Surrogate-model predictions

ML-estimated r²SCAN+rVV10 gives gallium germanium telluride (0001) deposited on indium phosphide (110) a separation work of 0.21 J/m².

ML-estimated r²SCAN+rVV10 predicts that neodymium monotelluride (100) deposited on dititanium oxide (10-10) has a separation work of 2.24 J/m².

ML-estimated r²SCAN+rVV10 gives Ibam Ti6Ge5(010) on Cmcm SrSn(111) a separation work of 1.48 J/m².

ML-estimated r²SCAN+rVV10 gives Pnma Ni2Si(001) on Pnma ScAlO3(100) (remark: this method failed a lab check: work of separation) a separation work of 1.89 J/m².

ML-estimated r²SCAN+rVV10 predicts that Fm-3m Al(110) on I4/mmm Pt2Si(101) has a separation work of 2.73 J/m².

ML-estimated r²SCAN+rVV10 gives zirconium dihydride (101) deposited on Ba5Nb4O15 (0001) (remark: this method failed a lab check: work of separation) a separation work of 0.52 J/m².

ML-estimated r²SCAN+rVV10 predicts that nickel (100) deposited on cubic lanthanum (100) has a separation work of 3.74 J/m².

ML-estimated r²SCAN+rVV10 predicts that V3B2 (100) deposited on Cu3Sn (100) has a separation work of 3.15 J/m².